Provenance: each value below was estimated by a machine-learned model emulating the named method, and none was calculated or measured. Some random noise has been added.

The surrogate DFT-HSE06 value of the binding energy (positive if they attract) (between neutral defects) for a Bi–Nb defect pair (Bi_Ge–Nb_Ge) in diamond-cubic germanium (Fd3̄m) is 0.7 eV.
Checked the surrogate DFT-HSE06 defect-defect binding energy for the first-neighbour pair formed by the Co adatom and a single Li adatom in MoSe2 monolayer (remark: all defects neutral) and got 1.43 eV.
Result for an interstitial Mo atom located at the Si(110)/Ti (hcp) boundary (remark: an idealized interface), surrogate DFT-r2SCAN level, segregation energy (final minus initial energy as the dopant leaves the semiconductor interior for the best interface site): about -3.4 eV.
This section concerns the Tl(0001)/B-terminated W2B(001) boundary decorated with 1/2 ML of C (remark: not checked against measurements), whose work of separation in surrogate DFT-r2SCAN is 0.8 J/m².
Modelling an extra vanadium atom between lattice sites at an interface site in the Nb (bcc)/Si(100) stack (remark: an idealized interface) with surrogate DFT-r2SCAN, one finds that the dopant segregation energy (positive if the dopant prefers the semiconductor interior to every interface site) is about -2.09 eV.
The surrogate DFT-r2SCAN number for the energy of segregation (dopant at the optimal interface site minus dopant in the semiconductor) of the PdIn/Ge(100) interface with one Mg atom in place of a host Ge atom (remark: an idealized interface) is about -2.13 eV.
This section concerns a complex of a substitutional Ni impurity and the C interstitial (Ni(Si)–C(i)) in diamond cubic Si (Fd-3m, No. 227), whose E_bind (> 0 is attractive) for neutral defects in surrogate DFT-HSE06 is 2.08 eV.
Evaluating the dopant segregation energy for a single Bi atom replacing Ge at the buried interface of Tl (hcp)-covered Ge(100) (remark: an idealized interface) with surrogate DFT-r2SCAN gives -1.9 eV.
Surrogate DFT-HSE06 predicts the E_bind (positive = bound) for neutral defects for the complex formed by a Ta interstitial and S on the O site in copper oxide (Cu2O) (Pn-3m) to be 0.2 eV.
The work of separation (relaxed separated slabs minus the joined interface, per unit area, with the impurity on its preferred side) that surrogate r²SCAN+rVV10 assigns to the Zn(0001)-on-rutile-type SiO2(100) interface carrying 10.8 atoms of S per square nanometre (remark: this method failed a lab check: a work of adhesion's change between two substrates) is 0.3 J/m².
We report the surrogate r²SCAN+rVV10 relaxed work of separation (impurity left on the energetically preferred surface) for the Ru(0001)/Si-terminated La2SiO5(010) boundary decorated with C at a dose of 1.1e15 cm^-2 (remark: this method failed a lab check: a work of adhesion's change between two substrates) as about 1.11 J/m².
